Neural-network predictions for real and hypothetical materials

With ML-r²SCAN, we obtain for Cs3GeS3 (space group C2/m, #12) an enthalpy of formation of -1.2 eV atom⁻¹. Calculations on the junction between AgNbO3 and K0.5Ag0.5NbO3 on NdScO3(001) with an ML model of a dielectric-dependent hybrid+SOC (remark: this method failed a lab check) yield a barrier height for holes going from the first layer to the second layer of 0.4 eV.